sodium yttrium copper telluride Na<sub>2</sub>YCuTe<sub>5</sub> (space group P-1, no. 2)
functional: ML-DFT-HSE06
predicted energy gap: 0.67 eV

Cd2ZnI6 (space group Cm)
functional: ML-DFT-HSE06
predicted energy gap: 3.32 eV

Sc2MoInC (space group Cmcm)
functional: ML-DFT-HSE06
predicted energy gap: 0.00 eV

cesium dysprosium selenide CsDy<sub>3</sub>Se<sub>5</sub> (space group Pnma, no. 62)
functional: ML-DFT-HSE06
remark: 4f levels left out
predicted energy gap: 2.35 eV

Al<sub>6</sub>CaRa<sub>2</sub>Te<sub>4</sub>Se<sub>2</sub>S<sub>6</sub> (space group P-1, no. 2)
functional: ML-QSGW
predicted energy gap: 4.62 eV

Ca7HfN6 (space group Ibam)
functional: ML-DFT-HSE06
predicted energy gap: 2.21 eV

rubidium gold arsenide Rb<sub>3</sub>Au<sub>5</sub>As<sub>14</sub> (space group P23, no. 195)
functional: ML-DFT-HSE06
predicted energy gap: 1.29 eV

BaCaMo2Si2 (space group P4mm)
functional: ML-DFT-HSE06
predicted energy gap: 0.00 eV

Ti2Tl12CrF30 (space group C2)
functional: ML-GW (G0W0 from r2SCAN)
predicted energy gap: 2.75 eV

ZnAg<sub>2</sub>SiTe<sub>3</sub>O (space group Cm, no. 8)
functional: ML-DD-r2SCANH with spin-orbit coupling
predicted energy gap: 1.12 eV

BiSc3Zr4O14 (space group R-3m)
functional: ML-GW (G0W0 from r2SCAN)
predicted energy gap: 4.05 eV

Zr5Sn4O15 (space group P-1)
functional: ML-DFT-HSE06
predicted energy gap: 2.74 eV